Estimates, from a fitted model

For each compound: ML-estimated band gap [eV]; ML-estimated electronic dielectric constant; ML-estimated melting temperature [K]; ML-estimated enthalpy of formation from the elements [eV/atom]
Sn0.99In0.01Se is 0.9 17 1100 -0.44
VAs₀.₉₆P₀.₀₄H₅NO₆ is 3.2 3.0 580 -1.25
KEr2AsS7 is 2.4 5.3 1100 -1.33
DyZn0.5Cu0.5AsO is 1.1 10 1700 -1.97
Ag₂CsSeS₆ is 2.3 5.4 720 -0.33
Er2Ag2RuSe6 is 0.9 10 1400 -1.05
Na2Se2Mo2S11 is 1.7 6.0 740 -0.58
Li0.5Na0.5ErSe2 is 2.9 5.5 1700 -1.90
Mg0.85Zn0.15F2 is 10.6 1.9 1300 -3.70
CsInSn₁.₉₇Sr₀.₀₃S₆ is 2.5 5.1 1100 -0.80
Mg0.01Zn0.99GeP2 is 2.0 10 1300 -0.28
LuKSe₂ is 3.3 5.0 1700 -1.94
Li2EuSnS4 is 2.2 4.9 1300 -1.46
CaPtB₂O₆ is 2.9 4.0 1600 -2.26
LiH6C4O6I is 4.1 2.7 470 -0.84
Bi₂Rb₃SbTeBr₁₀ is 1.8 5.1 720 -1.11